Approximate values from a learned model for known or invented materials (not calculations)

With ML-r²SCAN, we obtain for Ba3Pd4P2 [C2/m, No. 12] a C13 of 45 GPa.
With ML-r2SCAN+rVV10, we obtain for Cs2TeS3 [Pnma] a predicted V(∂Eg^dir/∂V) of 0.75 eV.
Calculations on MgAuSn2 [P4/mmm, No. 123] with ML-r²SCAN yield a reflectivity at 550 nm of 77.9 %.
With ML-r²SCAN, we obtain for Sr2Zn5Al3 [P-4m2, No. 115] an elastic modulus of 76 GPa.